## SrZrO₃/K₀.₅Ag₀.₅TaO₃ heterojunction, (001) orientation, at the in-plane lattice constant of La₀.₅Bi₀.₅ScO₃
an ML model of a dielectric-dependent hybrid + SOC results
remark: this method failed a lab check
electron barrier from the first layer into the second: -1.73 eV

## Ca₄TiPd₃O₁₂ (R3̄m, rhombohedral)
ML-DFT (r2SCAN) results
mean electron effective mass: 0.88 electron masses

## Mg₂SnGeP₄ (I4̄, tetragonal), Sb substituting for Sn
ML-DD-RSH-CAM results
remark: further charges may be stable
transition level above valence band (+1/0): 1.84 eV

## Ba6Os2ON6 (R-3)
ML-DFT (r2SCAN) results
remark: without LO-TO splitting
highest zone-center phonon frequency: 853 cm⁻¹

## Lu3InAs2 (P63/mmc)
ML-r²SCAN, quasi-harmonic to first order results
mean linear thermal expansion at 300 K by r2SCAN: 11.1 10⁻⁶/K

## ZrAg/O-terminated diamond(100) Schottky junction
ML-r²SCAN with HSE06 band edges results
remark: this method failed a lab check
electron barrier: 3.33 eV

## Sn5Te4I (I4/m)
ML-r²SCAN+rVV10 results
bulk modulus: 41.3 GPa

## ruthenium in nickel at 600 K
ML-DFT (r2SCAN) results
free energy of segregation to grain boundaries: -0.23 eV